Machine-learning estimates, not calculations

Calculations on a tetragonal PaAs2(001)/orthorhombic tin monosulfide (100) junction with ML-estimated r²SCAN+rVV10 (remark: this method failed a lab check: work of separation) yield a work of separation of 0.5 J/m².
With ML-estimated r²SCAN+rVV10, we obtain for R3m BaTiO3(11-20) on P-4m2 Ga2AsP(112) [zincblende (110)] a work of separation of 1.2 J/m².
With ML-estimated r²SCAN+rVV10, we obtain for a C49 zirconium disilicide (010)/rhombohedral zinc metatitanate (0001) junction (remark: this method failed a lab check: work of separation) a work of separation of 1.9 J/m².
Calculations on a WC-type zirconium monotelluride (10-10)/hexagonal ZrNi3(0001) junction with ML-estimated r²SCAN+rVV10 yield a work of separation of 1.7 J/m².
Calculations on a half-Heusler LiAlSi(110)/rock-salt lithium hydride (100) junction with ML-estimated r²SCAN+rVV10 yield a work of separation of 0.4 J/m².
Calculations on a CsCl-type HoHg(110)/cubic YPt3(110) junction with ML-estimated r²SCAN+rVV10 yield a work of separation of 3.9 J/m².